Estimates, from a fitted model

ML-estimated shear modulus (AlC<sub>0.245</sub>N<sub>0.735</sub>): 123 GPa